Values estimated by a neural network (not calculations)

Within ML-r²SCAN, trigonal Hf5Ni3Pt2Ta10 (P3m1) is found to have a reflectance (650 nm) of 59.3 %. triclinic Cs2Ni3O22Rb6V2W3 (P-1) was studied in ML-r2SCAN+U, where its volume equals 18.1 Å³ per atom. monoclinic In5Pd2Sc4 (Pm) was studied in ML-r²SCAN, where its elastic constant (C44) equals 46.6 GPa. Within ML-r2SCAN+rVV10 shifted to the HSE06 gap, C9H8F7NSi (P-1) is found to have a Abbe number of 20.1.